Formula & Symmetry & Method & Rms Fermi velocity [×10⁵ m/s] \\
\hline
Ga₂Rh₂Zn & P4/mbm, No. 127 & ML-r2SCAN meta-GGA & 6.86 \\
CoCu₃₅Fe₈Hf₇Pt₂ & P1, No. 1 & ML-r2SCAN meta-GGA & 2.61 \\
AuNi₄Ta & Fmm2, No. 42 & ML-r2SCAN meta-GGA & 2.68 \\
Co₂NiTi₃ & P4/mmm, No. 123 & ML-r2SCAN meta-GGA & 3.13 \\
KPaS₄Sc₂ & R-3m, No. 166 & ML-r2SCAN meta-GGA & 2.91 \\
AuLaZn₃ & I4mm, No. 107 & ML-r2SCAN meta-GGA & 5.19 \\
Bi₂CSiSr₂Zr₂ & P4/mmm, No. 123 & ML-r2SCAN meta-GGA & 4.74 \\
NiZnBi4 & Imma & ML-r2SCAN+rVV10 & 6.28 \\